# Learned estimates of DFT results for materials that may not exist

Within ML-r2SCAN with hybrid band edges, amorphous Y0.7Zn0.3O1.35 on GaN (remark: a learned potential made the glass; this method failed a lab check) is found to have a conduction band offset (Y0.7Zn0.3O1.35 relative to GaN) of 0.82 eV.

Within ML-r2SCAN with hybrid band edges, a-Hf0.7Nb0.3O2.15/GaN (remark: a learned potential made the glass; this method failed a lab check) is found to have a conduction band offset (Hf0.7Nb0.3O2.15 relative to GaN) of 1.22 eV.

amorphous Pr2O3 on Ga2AsP was studied in ML-r2SCAN with hybrid band edges (remark: a learned potential made the glass; this method failed a lab check; 4f levels left out), where its conduction band offset (Pr2O3 relative to Ga2AsP) equals 1.30 eV.

Within ML-r2SCAN with hybrid band edges, a-Ge0.6Sr0.4O1.6/GaN (remark: a learned potential made the glass; this method failed a lab check) is found to have a conduction band offset (Ge0.6Sr0.4O1.6 relative to GaN) of 1.31 eV.

Within ML-r2SCAN with hybrid band edges, a-Ga0.6Ta0.4O1.9/ML MoS2 (remark: a learned potential made the glass; this method failed a lab check) is found to have a conduction band offset (Ga0.6Ta0.4O1.9 relative to MoS2) of 1.29 eV.

a-LaYO3/ML MoS2 was studied in ML-r2SCAN with hybrid band edges (remark: a learned potential made the glass; this method failed a lab check), where its conduction band offset (LaYO3 relative to MoS2) equals 3.67 eV.

a-Ge2In2O7/3C-SiC was studied in ML-r2SCAN with hybrid band edges (remark: a learned potential made the glass; this method failed a lab check), where its conduction band offset (Ge2In2O7 relative to 3C-SiC) equals -0.74 eV.

Within ML-r2SCAN with hybrid band edges, a-Tb0.7Nb0.3O1.8/4H-SiC (remark: a learned potential made the glass; this method failed a lab check; 4f levels left out) is found to have a conduction band offset (Tb0.7Nb0.3O1.8 relative to 4H-SiC) of -0.16 eV.

a-Sc0.9Ti0.1O1.55/Si3Ge was studied in ML-r2SCAN with hybrid band edges (remark: a learned potential made the glass; this method failed a lab check), where its conduction band offset (Sc0.9Ti0.1O1.55 relative to Si3Ge) equals 1.56 eV.

a-SrO/Si3Ge was studied in ML-r2SCAN with hybrid band edges (remark: a learned potential made the glass; this method failed a lab check), where its conduction band offset (SrO relative to Si3Ge) equals 0.94 eV.

a-Mg0.6Zr0.4O1.4/4H-SiC was studied in ML-r2SCAN with hybrid band edges (remark: a learned potential made the glass; this method failed a lab check), where its conduction band offset (Mg0.6Zr0.4O1.4 relative to 4H-SiC) equals 0.46 eV.

Within ML-r2SCAN with hybrid band edges, a-Hf2P2O9/ML MoTe2 (remark: a learned potential made the glass; this method failed a lab check) is found to have a conduction band offset (Hf2P2O9 relative to MoTe2) of 2.00 eV.

amorphous Al0.5Si0.5O1.5N0.17 on InP was studied in ML-r2SCAN with hybrid band edges (remark: a learned potential made the glass; this method failed a lab check), where its conduction band offset (Al0.5Si0.5O1.5N0.17 relative to InP) equals 3.71 eV.

a-Al0.5Si0.5O1.5N0.17/InGaAs2 was studied in ML-r2SCAN with hybrid band edges (remark: a learned potential made the glass; this method failed a lab check), where its conduction band offset (Al0.5Si0.5O1.5N0.17 relative to InGaAs2) equals 3.90 eV.

a-Nd0.6Sc0.4O1.5/4H-SiC was studied in ML-r2SCAN with hybrid band edges (remark: a learned potential made the glass; this method failed a lab check; 4f levels left out), where its conduction band offset (Nd0.6Sc0.4O1.5 relative to 4H-SiC) equals 0.11 eV.

amorphous Si0.7Sm0.3O1.35N0.34 on GaN was studied in ML-r2SCAN with hybrid band edges (remark: a learned potential made the glass; this method failed a lab check; 4f levels left out), where its conduction band offset (Si0.7Sm0.3O1.35N0.34 relative to GaN) equals 2.77 eV.

a-Zr0.9La0.1O1.42N0.35/GaSb was studied in ML-r2SCAN with hybrid band edges (remark: a learned potential made the glass; this method failed a lab check), where its conduction band offset (Zr0.9La0.1O1.42N0.35 relative to GaSb) equals 1.43 eV.

Within ML-r2SCAN with hybrid band edges, a-Al2Ti2O7/3C-SiC (remark: a learned potential made the glass; this method failed a lab check) is found to have a conduction band offset (Al2Ti2O7 relative to 3C-SiC) of 1.21 eV.

amorphous Sc0.9Ta0.1O1.6 on GaN was studied in ML-r2SCAN with hybrid band edges (remark: a learned potential made the glass; this method failed a lab check), where its conduction band offset (Sc0.9Ta0.1O1.6 relative to GaN) equals 1.69 eV.

Within ML-r2SCAN with hybrid band edges, a-Nb2Sc2O7/ML WS2 (remark: a learned potential made the glass; this method failed a lab check) is found to have a conduction band offset (Nb2Sc2O7 relative to WS2) of 0.81 eV.

amorphous Si0.7Ga0.3O1.13N0.48 on SiGe was studied in ML-r2SCAN with hybrid band edges (remark: a learned potential made the glass; this method failed a lab check), where its conduction band offset (Si0.7Ga0.3O1.13N0.48 relative to SiGe) equals 1.96 eV.

Within ML-r2SCAN with hybrid band edges, a-Hf0.8Y0.2O1.16N0.5/GaN (remark: a learned potential made the glass; this method failed a lab check) is found to have a conduction band offset (Hf0.8Y0.2O1.16N0.5 relative to GaN) of 1.14 eV.

Within ML-r2SCAN with hybrid band edges, a-Si0.8In0.2O1.9/ML WSe2 (remark: a learned potential made the glass; this method failed a lab check) is found to have a conduction band offset (Si0.8In0.2O1.9 relative to WSe2) of 0.62 eV.

Within ML-r2SCAN with hybrid band edges, a-Al0.7Er0.3O1.5/GaN (remark: a learned potential made the glass; this method failed a lab check; 4f levels left out) is found to have a conduction band offset (Al0.7Er0.3O1.5 relative to GaN) of 2.17 eV.

a-Al0.8Tm0.2O0.33N0.78/ML MoS2 was studied in ML-r2SCAN with hybrid band edges (remark: a learned potential made the glass; this method failed a lab check; 4f levels left out), where its conduction band offset (Al0.8Tm0.2O0.33N0.78 relative to MoS2) equals 1.82 eV.

a-Ti0.8Sr0.2O1.31N0.33/GaN was studied in ML-r2SCAN with hybrid band edges (remark: a learned potential made the glass; this method failed a lab check), where its conduction band offset (Ti0.8Sr0.2O1.31N0.33 relative to GaN) equals 0.68 eV.

a-B0.8Ge0.2O1.16N0.29/GaN was studied in ML-r2SCAN with hybrid band edges (remark: a learned potential made the glass; this method failed a lab check), where its conduction band offset (B0.8Ge0.2O1.16N0.29 relative to GaN) equals 3.43 eV.

a-YAlO3/4H-SiC was studied in ML-r2SCAN with hybrid band edges (remark: a learned potential made the glass; this method failed a lab check), where its conduction band offset (YAlO3 relative to 4H-SiC) equals 0.66 eV.

Within ML-r2SCAN with hybrid band edges, a-InGaO3/4H-SiC (remark: a learned potential made the glass; this method failed a lab check) is found to have a conduction band offset (InGaO3 relative to 4H-SiC) of -1.85 eV.

amorphous La2O3 on monolayer MoTe2 was studied in ML-r2SCAN with hybrid band edges (remark: a learned potential made the glass; this method failed a lab check), where its conduction band offset (La2O3 relative to MoTe2) equals 3.17 eV.

Within ML-r2SCAN with hybrid band edges, a-Al0.5B0.5O0.33N0.78/ML WSe2 (remark: a learned potential made the glass; this method failed a lab check) is found to have a conduction band offset (Al0.5B0.5O0.33N0.78 relative to WSe2) of 1.48 eV.

Within ML-r2SCAN with hybrid band edges, a-TaO1.82N0.45/InAlAs2 (remark: a learned potential made the glass; this method failed a lab check) is found to have a conduction band offset (Ta1O1.82N0.45 relative to InAlAs2) of 0.64 eV.